Learned estimates of DFT results for possibly hypothetical materials:

## β-(AlxGa1−x)2O3 (x = 0.625)/β-(AlxGa1−x)2O3 (x = 0.75) heterostructure, (001) orientation, at the in-plane lattice constant of β-Al0.75In0.25GaO3
an ML model of a dielectric-dependent hybrid + SOC results
remark: this method failed a lab check
conduction band offset of β-Al1.5Ga0.5O3 with respect to β-Al1.25Ga0.75O3: 0.2 eV

## Fe(110)/NbB(010)
ML-r²SCAN+rVV10 results
remark: this method failed a lab check
reversible work per unit area to separate the interface into two free surfaces: 4.5 J m-2